Approximate values: calculated results with some random noise added.

For a system consisting of Li on Ga's site in wurtzite GaN (P63mc), the approximate DFT (r2SCAN) transition level above valence band (+1/0) is about -0.47 eV.
Density functional theory with approximate hybrid DFT (HSE06) puts the transition level above valence band (0/-1) for the Zn<sub>Si</sub>-Al<sub>Si</sub> associate in diamond cubic Si at 0.19 eV.
Next is the V<sub>O</sub>-F<sub>O</sub> associate in monoclinic HfO<sub>2</sub> (P2<sub>1</sub>/c) (remark: at or just beyond a band edge in HSE06), where approximate PBE0 puts the transition level above valence band (-2/-3) at about 5.94 eV.
The transition level above valence band (-2/-3) that approximate hybrid DFT (HSE06) assigns to the F<sub>i</sub>-Ti<sub>Hf</sub> associate in monoclinic HfO<sub>2</sub> (remark: Ti_Hf–F_i can rearrange into a lower defect) is 4.81 eV.
For Ga on Zr's site next to Mg on Zr's site in monoclinic ZrO2 (P21/c) (remark: the host may rearrange around Ga_Zr–Mg_Zr(0); the host may rearrange around Ga_Zr–Mg_Zr(-1)), the transition level above valence band (0/-1) at the approximate hybrid DFT (HSE06) level of theory is 0.45 eV.
The transition level above valence band (+1/-1) for the H<sub>i</sub>-Al<sub>Ga</sub> associate in wurtzite GaN (P6<sub>3</sub>mc), according to approximate hybrid DFT (HSE06), is 2.4 eV.
Within approximate DFT (r2SCAN), the transition level above valence band (0/-2) for the H<sub>i</sub>-Al<sub>Zr</sub> associate in ZrHfO<sub>4</sub> (Pc, an ordered alloy) comes to about 4.53 eV.
